Learned estimates of DFT results for real and hypothetical materials (not simulated directly).

| Crystal | Symmetry | Functional | Result |
|---|---|---|---|
| P63mc ZnO(11-20) on Fm-3m Rb2S(110) | - | ML-r2SCAN+rVV10 with HSE06 band edges | valence-band edge of the film above that of the substrate -1.2 eV |
| monoclinic GeNb2O6 | Cc, No. 9 | ML-r2SCAN | hole eff. mass 2.8 m_e |
| matlockite-structured LaOCl(001) with a Re(0001) overlayer | - | ML-r2SCAN+rVV10 with HSE06 band edges | n-type Schottky barrier 1.7 eV |
| hexagonal Al10Ga5Sn3Pt18 | P-62m, No. 189 | ML-r2SCAN | B_0 164 GPa |